Calculated results with some random noise added

With approximate HSE06, we obtain for the Ge-C pair (GeAl–CN) in wurtzite aluminum nitride an E_bind for (C_N-Ge_Al)^{+1} formed from C_N^{0} + Ge_Al^{+1} (positive means attraction) of 0.93 eV.
Calculations on a substitutional Sc impurity at the Si site (ScSi) in 4H-silicon carbide with approximate HSE06 (remark: at or just beyond a band edge in HSE06) yield a (+1/0) level relative to the valence band maximum of -0.04 eV.
Calculations on the Nb-Hf pair (NbZr–HfZr) in monoclinic zirconium dioxide with approximate HSE06 yield an E_bind for (Hf_Zr-Nb_Zr)^{0} formed from Hf_Zr^{0} + Nb_Zr^{0} (positive means attraction) of 0.36 eV.
Calculations on the N-Ca pair (NO–CaAl) in alpha-aluminum oxide with approximate HSE06 yield a (-1/-2) level relative to the valence band maximum of 4.13 eV.